formula  symmetry  case  theory  total energy change on exchanging the positions of two nearby atoms [eV]
CuHf₄Si₄  C2/m  single Cu ↔ Hf site swap, charge: 0  ML-r²SCAN  2.80